Estimates from a network trained on simulations for real and hypothetical materials:

## Ge/GaAs1−xPx (x = 0.0625) interface on Al0.5625Ga0.4375As(110)
ML-HSE06 + SOC results
remark: this method failed a lab check
valence band lineup (Ge measured from GaAs0.9375P0.0625): 0.62 eV

## InxAl1−xSb (x = 0.75)/InP interface on InSb(001)
ML-HSE06 + SOC results
remark: this method failed a lab check
valence band lineup (In0.75Al0.25Sb measured from InP): 0.30 eV

## CdTe/In0.9375Al0.0625As0.5625Sb0.4375 on InP(001)
ML-HSE06 + SOC results
remark: this method failed a lab check
valence band lineup (CdTe measured from In0.9375Al0.0625As0.5625Sb0.4375): -0.31 eV

## AlxGa1−xN (x = 0.125)/In0.125Al0.5Ga0.375N interface on AlN(10−10)
ML-HSE06 + SOC results
remark: this method failed a lab check
valence band lineup (Al0.125Ga0.875N measured from In0.125Al0.5Ga0.375N): 0.08 eV

## GaAs1−xPx (x = 0.75)/Ge interface on GaP(001)
ML-HSE06 + SOC results
remark: this method failed a lab check
valence band lineup (GaAs0.25P0.75 measured from Ge): -1.09 eV

## InAs/AlAs0.125P0.1875Sb0.6875 interface on In0.046Al0.954Sb(110)
ML-HSE06 + SOC results
remark: this method failed a lab check
valence band lineup (InAs measured from AlAs0.125P0.1875Sb0.6875): -0.09 eV

## InxAl1−xAs (x = 0.5625)/MgS1−xSex (x = 0.3125) interface on GaAs(001)
ML-HSE06 + SOC results
remark: this method failed a lab check
valence band lineup (In0.5625Al0.4375As measured from MgS0.6875Se0.3125): 2.14 eV

## In0.25Ga0.75As0.5625P0.4375/Al0.375Ga0.625As0.625Sb0.375 on InAs(001)
ML-HSE06 + SOC results
remark: this method failed a lab check
valence band lineup (In0.25Ga0.75As0.5625P0.4375 measured from Al0.375Ga0.625As0.625Sb0.375): -0.10 eV

## MgS0.9375Se0.0625/GaAs0.5625P0.4375 on InP(001)
ML-HSE06 + SOC results
remark: this method failed a lab check
valence band lineup (MgS0.9375Se0.0625 measured from GaAs0.5625P0.4375): -2.14 eV

## In0.125Al0.5Ga0.375As/AlxGa1−xAs (x = 0.5) interface on GaAs(001)
ML-HSE06 + SOC results
remark: this method failed a lab check
valence band lineup (In0.125Al0.5Ga0.375As measured from Al0.5Ga0.5As): 0.06 eV

## In0.1875Al0.0625Ga0.75N/InxGa1−xN (x = 0.25) interface on Al0.375Ga0.625N(0001)
ML-HSE06 + SOC results
remark: this method failed a lab check
valence band lineup (In0.1875Al0.0625Ga0.75N measured from In0.25Ga0.75N): -0.10 eV

## InxGa1−xAs (x = 0.3125)/HgxZn1−xSe (x = 0.125) interface on In0.25Al0.75As(001)
ML-HSE06 + SOC results
remark: this method failed a lab check
valence band lineup (In0.3125Ga0.6875As measured from Hg0.125Zn0.875Se): 0.73 eV